Crystal & Space group & System & Theory & Remark & Result \\
\hline
cubic BaSbO$_{3}$(111) surface & Fm$\bar{3}$m, No. 225 & - & ML-r2SCAN & - & ionization energy 3.94 eV \\
tetragonal Ag$_{2}$CuAsS$_{4}$ & I$\bar{4}$, No. 82 & evaluated at temperature T = 300 K & ML-r2SCAN+rVV10 & - & lattice thermal conductivity κ$_{pure}$ of isotopically pure material 0.44 W/m·K \\
Sn on 6H-SiC(0001) & - & - & ML-r2SCAN & - & interfacial energy γ 1.60 J/m^2 \\
Al3Fe4Co7AsRh & Cmmm & - & ML-r2SCAN & - & shear modulus 109 GPa \\
Mg(0001) contact to single-layer ZrS$_{3}$ & - & - & ML-r2SCAN+rVV10 with HSE06 band edges & this method failed a lab check & Schottky barrier Φ$_{n}$ 0.01 eV \\
cubic SiC & F$\bar{4}$3m, No. 216 & As incorporated on the Si sublattice (As$_{Si}$), under the most favorable growth conditions for the defect & ML-r2SCAN with HSE06 band edges & further charges may be stable & formation energy (E$_{F}$ = E$_{g}$/2) 1.05 eV \\
orthorhombic Ca$_{9}$MnO$_{10}$(001) surface & Cmmm, No. 65 & - & ML-r2SCAN & - & surface energy per unit area 0.72 J/m^2 \\
La2CoSn & Fm-3m & - & ML-r2SCAN & - & ΔH$_{f}$ -0.38 eV per atom \\
amorphous Te78Pb22 oxide & - & - & ML-r2SCAN+rVV10 & a learned potential made the glass & gravimetric density 6.20 g/cm^3 \\
trigonal Ni$_{3}$HfCo$_{8}$ & P3m1, No. 156 & - & ML-r2SCAN & - & ΔH$_{f}$ -0.06 eV per atom \\
orthorhombic BaV$_{2}$Sb$_{2}$(010) surface & Pmm2, No. 25 & - & ML-r2SCAN+rVV10 & - & surface energy per unit area 0.78 J/m^2 \\
Ta2RhAu & P4/mmm & - & ML-r2SCAN & - & plasma frequency ω$_{p}$ 6.27 eV \\
monoclinic Ba$_{4}$Ag$_{3}$Zn(10$\bar{2}$) surface & Pm, No. 6 & - & ML-r2SCAN & - & surface energy per unit area 0.43 J/m^2 \\
Rh(100) contact to single-layer PtS$_{2}$ & - & - & ML-r2SCAN+rVV10 & - & W$_{ad}$ (unrelaxed) 2.17 J/m^2 \\
monoclinic AgNpO$_{4}$ & P2$_{1}$/c, No. 14 & - & ML-r2SCAN, quasi-harmonic to first order & - & direction-averaged linear expansion coefficient α$_{L}$(300 K) computed with the r2SCAN functional 7.7 10⁻⁶/K \\
tetragonal BaLa$_{2}$HgTe$_{5}$ & I4/mcm, No. 140 & temperature: 300 & ML-r2SCAN & - & directionally averaged lattice thermal conductivity κ$_{l}$ at 300 K for a monoisotopic composition (Peierls–Boltzmann equation, r2SCAN) 0.44 W/m·K \\
Cd$_{x}$Mg$_{1-x}$Se (x = 0.4375)/In$_{x}$Al$_{1-x}$As (x = 0.375) interface on a (001) InP substrate & - & - & ML-HSE06 + spin-orbit coupling & this method failed a lab check & conduction band lineup (In$_{0.375}$Al$_{0.625}$As measured from Cd$_{0.4375}$Mg$_{0.5625}$Se) 0.26 eV \\
monoclinic Sc$_{8}$FeAg$_{2}$ & C2/m, No. 12 & - & ML-r2SCAN & - & plasma frequency ω$_{p}$ 1.29 eV \\
Ta3Ca on amorphous Al2O3 & - & - & ML-r2SCAN & a learned potential made the glass; this method failed a lab check & effective gate work function φ$_{m}$,eff 3.28 eV \\
orthorhombic SrAs$_{2}$O$_{6}$ & Pnma, No. 62 & - & ML-r2SCAN & - & average linear thermal expansivity at T = 300 K 8.7 10⁻⁶/K \\
TaPt$_{2}$/BP(001) Schottky junction & - & - & ML-r2SCAN & - & interfacial energy γ 1.51 J/m^2 \\
tetragonal SrLa$_{2}$Fe$_{2}$Se$_{7}$ & I4mm, No. 107 & - & ML-r2SCAN+U & without LO-TO splitting & ω$_{max}$(Γ) 285 cm^-1 \\
monoclinic Ag$_{2}$CdGeTeSe$_{3}$ & Cm, No. 8 & N incorporated on the Te sublattice (N$_{Te}$) & ML-r2SCAN+rVV10 with HSE06 band edges & further charges may be stable & charge-state transition level (0/-) referenced to the VBM 0.04 eV \\
orthorhombic ordered Mg$_{0.5}$Zn$_{0.5}$Cu & Cmcm, No. 63 & - & ML-r2SCAN & - & shear modulus 36.9 GPa \\